| crystal | space group | method | predicted energy gap [eV] |
|---|---|---|---|
| RaCaSn2O6 | I4mm | ML-HSE | 3.1 |